crystal; space group; system; functional; work function [eV]
AgSe8W6; R-3; (01-12)-oriented surface; ML-DFT (r2SCAN); 5.23